C$_{20}$H$_{20}$N$_2$O$_8$ in P$\bar{1}$, No. 2 | ML-r²SCAN+rVV10 | hole mass 9.0 m_e
VIn$_2$Bi$_3$W$_3$O$_{15}$ in P2$_1$, No. 4 | ML-r²SCAN+U | mean electron effective mass 2.35 electron masses
BeF$_2$ (beryllium fluoride) in Pbca, No. 61 | ML-r²SCAN and HSE06 | electronic permittivity 1.86
Be$_4$B contact to GaN (000$\bar{1}$) | ML-r²SCAN with HSE06 band edges (remark: this method failed a lab check) | electron barrier 0.50 eV
YCuSnSe$_3$ in Pmn2$_1$, No. 31 | ML-r2SCAN | static dielectric constant 36.3
Pr$_2$GeMoO$_8$ in I$\bar{4}$, No. 82 | ML-r2SCAN (remark: 4f levels left out) | predicted band gap 2.96 eV
a-La$_{0.6}$Mg$_{0.4}$O$_{1.3}$/SiGe heterojunction | ML-r²SCAN with hybrid band edges (remark: a learned potential made the glass; this method failed a lab check) | electron barrier 2.21 eV
YPdBi (yttrium palladium bismuthide) in F$\bar{4}$3m, No. 216, H interstitial | ML-DD-RSH-CAM (remark: further charges may be stable) | transition level above valence band (0/-1) 0.00 eV